According to ML-r2SCAN+rVV10, tetragonal Mg2Zn3TeS4 (001) (#119) (from the bulk band edges) has an ionization energy of 6.04 eV. According to ML-r2SCAN, tetragonal SmPaO4 (110) (#141) (from the bulk band edges) (remark: 4f levels left out) has an ionization energy of 6.24 eV. According to ML-r2SCAN+rVV10, the (101) surface of CuFe2InSe4 (I-42m) (from the bulk band edges) has an ionization energy of 5.30 eV. According to ML-r2SCAN, orthorhombic LaGdO2Te (110) (#36) (from the bulk band edges) has an ionization energy of 4.07 eV. At the ML-HSE06 level, rhombohedral Fe2(SeO4)3 (0001) (#148) (from the bulk band edges) shows an ionization energy of 10.09 eV. According to ML-HSE06, hexagonal La3MgGaS7 (11-20) (#173) (from the bulk band edges) has an ionization energy of 4.83 eV. At the ML-r2SCAN+U level, orthorhombic SrTm2O4 (120) (#62) (from the bulk band edges) (remark: 4f levels left out) shows an ionization energy of 5.47 eV. At the ML-r2SCAN level, hexagonal Ag6GeMoS8 (10-10) (#186) (from the bulk band edges) shows an ionization energy of 5.59 eV. At the ML-r2SCAN level, tetragonal K5(PO4)Te (101) (#129) (from the bulk band edges) shows an ionization energy of 3.16 eV. At the ML-r2SCAN level, the (130) surface of NaO3 (Imm2) (from the bulk band edges) shows an ionization energy of 5.86 eV. At the ML-r2SCAN level, rhombohedral Na2Mg(ZrO3)2 (0001) (#148) (from the bulk band edges) shows an ionization energy of 4.28 eV. At the ML-HSE06 level, rhombohedral ZnSnF6 (01-12) (#148) (from the bulk band edges) shows an ionization energy of 11.82 eV.